Estimates, from a fitted model

# ML-estimated θ_D [K]; ML-estimated bulk modulus K [GPa]; ML-estimated average volume per atom [Å^3]; ML-estimated formation enthalpy [eV atom⁻¹]
Ni2Sn = 310, 156, 13.53, -0.23
Lu₉S₄ = 240, 82, 23.3, -1.37
CeIn8Fe4 = 250, 84, 19.75, -0.15
TbGaFe2Co3 = 350, 130, 14.09, -0.29
CaCr₂Ga₂C = 410, 107, 14.90, -0.31
NaCoS2 = 370, 65, 17.27, -0.83
MgRe₂ = 310, 208, 16.43, 0.05
Fd-3m SbZn2 = 200, 54, 21.9, -0.03
Ba₂Pd₂Co(SeO)₂ = 210, 71, 18.80, -1.49
Cr3P2Si3 = 650, 154, 12.83, -0.38
Pd₅Al₄Bi₅ = 170, 84, 21.2, -0.41
MgRhSn₃ = 250, 85, 21.4, -0.42
NaNW₄ = 320, 226, 14.66, -0.04
titanium diphosphide = 640, 151, 14.40, -0.88
Rb₇Fe₄Te₈ = 140, 16.9, 37.3, -0.81
Pnma Ru4Ge3 = 350, 202, 14.25, -0.23
LuPd₂Ge = 240, 134, 17.05, -0.93
KSiBO₄ = 610, 74, 11.92, -2.87
Ho3B12Zr2Ni7Rh12 = 440, 225, 11.71, -0.62
Eu₅Ir₂O₁₂ (#12) = 330, 153, 13.57, -2.57
Er2CrSe4 = 220, 65, 24.5, -1.64
ZnCuAs2 = 280, 73, 19.90, -0.16
TbBiS = 190, 65, 25.7, -1.52
Ni2AlC = 450, 173, 10.28, -0.25
La₃Al₄Ge₁₃ = 270, 71, 20.8, -0.40
EuMgBi = 190, 34.0, 30.6, -0.79
AlNbTiVZr = 310, 121, 17.60, -0.25
Li₀.₈₈Nb₃O₀.₃₂N₃.₆₈ = 500, 246, 10.43, -1.30
CaNi₄O₁₂ = 460, 101, 11.32, -0.92
Te₁₅Rh₁₇ = 250, 125, 19.21, -0.42
Ca0.51Sr0.49Pd3P = 230, 111, 17.18, -0.85
SiNi₂Pd₅ = 310, 188, 13.54, -0.30